Surrogate-model predictions

Calculations on the 1NN complex of the Fe_Al substitutional defect with substitutional Fe on the Al site in wurtzite AlN with ML-HSE06 yield an energy lowering upon pairing, Fe_Al(-1) + Fe_Al(0) → Fe_Al–Fe_Al(-1) of 0.28 eV.

With surrogate HSE06, we obtain for Cu(i) carrying total charge +2 in Sc2O3 in Ia-3 (bixbyite) a migration barrier of 1.17 eV.

With estimated r2SCAN, we obtain for manganese migration by the vacancy mechanism in SiC in F-43m (3C, on Si's site, paired with a vacancy of Si, charge +1) a migration barrier of 5.7 eV.

Calculations on the nearest-neighbour pair of substitutional Fe on the Ga site and a single Al atom replacing Ga in β-Ga2O3 with ML-predicted HSE06 yield a charge-conserving binding energy for Al_Ga(0) + Fe_Ga(+1) → Al_Ga–Fe_Ga(+1) of 0.03 eV.

Calculations on Be at a Zn site next to a Se atom occupying an O site in zincite (ZnO) with ML-estimated HSE06 (remark: shallow levels aren't counted) yield a thermodynamic +4/+3 level above the valence band of 0.04 eV.

Calculations on Ta migration by the vacancy mechanism in CaF2 in Fm-3m (fluorite-type, on Ca's site, paired with a vacancy of Ca, charge +1) with estimated HSE06 yield an activation energy for migration of 2.91 eV.

With surrogate DFT-HSE06, we obtain for a complex of yttrium replacing aluminum and the vanadium interstitial in sapphire (aluminum oxide) an Eb for neutral defects (energy released on pairing) of 0.57 eV.

Calculations on the Be_Zr-F_O pair in zircon (ZrSiO4) with ML-HSE06 (remark: shallow levels aren't counted) yield a +2/+1 charge-state transition energy above the VBM of 0.27 eV.

With ML-estimated r2SCAN, we obtain for Fe(Zr) diffusing via V(Zr) in the -3 charge state in ZrO2 in P42/nmc (tetragonal) an activation energy for migration of 3.02 eV.

With estimated HSE06, we obtain for the S_O-Sc_Zn pair in InGaZnO4 in P2/m (an ordered alloy) a Fermi-level-dependent binding energy at mid-gap of -0.16 eV.

With surrogate HSE06, we obtain for an extra H atom between lattice sites next to Cu at an interstitial site in monoclinic HfO2 a E_B (neutral) of 3.17 eV.

With ML-estimated HSE06, we obtain for a nearest-neighbor pair of an extra, interstitial O atom and a Ga atom occupying a Hf site in Hf0.5Zr0.5O2 in hafnia's polar orthorhombic form, with Hf and Zr in alternate (001) planes (remark: shallow levels aren't counted) a transition level above valence band (+1/-1) of 1.3 eV.

Calculations on Ga at a site normally held by Ti as a nearest neighbour of Cl at a site normally held by O in rutile TiO2 with ML-predicted HSE06 yield a binding energy (positive if they attract) (between neutral defects) of 3.48 eV.

With ML-HSE06, we obtain for interstitial C immediately neighbouring B substituting for Si in alpha-quartz SiO2 in P3221 a binding energy (positive if they attract) (Fermi level at the valence band's top) of 2.77 eV.

Calculations on the 0 state of interstitially diffusing Ru in BeO (wurtzite) with surrogate r2SCAN yield a migration enthalpy of 0.98 eV.

Calculations on a complex of fluorine on the sulfur site and substitutional tin on the zinc sublattice in zinc-blende ZnS with surrogate HSE06 yield a reaction energy gain for F_S(+1) + Sn_Zn(0) → F_S–Sn_Zn(+1) of 1.26 eV.